a-Fe₃₉Co₄₇B₁₁C₃ was studied in ML-r2SCAN (remark: a learned potential made the glass), where its formation energy per atom equals 0.07 eV per atom.